Within ML-RPBE, the (011) facet of triclinic TlCr2InN4 (P1, No. 1) is found to have a hydrogen adsorption energy calculated with the RPBE functional of -0.76 eV.